Estimates for ideal, clean interfaces

* cubic Ir (100) covered by orthorhombic CrB (010): estimated r2SCAN+rVV10 separation work 5.92 J/m^2
* PuBr3-type DyCl3 (001) covered by C40 TaGe2 (10-10): estimated r2SCAN+rVV10 (remark: this method failed a lab check: work of separation) separation work 0.82 J/m^2
* CsCl-type TmTl (110) covered by monoclinic TaSb2 (20-1): estimated r2SCAN+rVV10 separation work 1.79 J/m^2
* orthorhombic AgCuS (100) covered by rhombohedral MgAl2Se4 (0001): estimated r2SCAN+rVV10 separation work 0.25 J/m^2
* Pm-3m VTc(111) on Pbca HfO2(010): estimated r2SCAN+rVV10 (remark: this method failed a lab check: work of separation) separation work 2.59 J/m^2
* trigonal Zr5Te6 (11-20) covered by hexagonal Pt2Ge (10-10): estimated r2SCAN+rVV10 separation work 2.59 J/m^2
* tetragonal Sn (110) covered by orthorhombic Cu3Sn (100): estimated r2SCAN+rVV10 separation work 1.49 J/m^2
* trigonal SrMg2As2 (10-11) covered by hcp Os (10-10): estimated r2SCAN+rVV10 (remark: this method failed a lab check: work of separation) separation work 1.98 J/m^2